# Learned estimates of DFT results

## amorphous Al2O3-HfO2-Y2O3-ZrO2 (37.6 mol% HfO2, 12 mol% ZrO2 and 8.3 mol% Y2O3, balance Al2O3)
ML-r2SCAN results
remark: a learned potential made the glass
ε(0): 13.6

## crystalline Ni3Zr on amorphous Al2O3 with 7 O/nm² between them
ML-r2SCAN results
remark: a learned potential made the glass; this method failed a lab check
EWF: 4.44 eV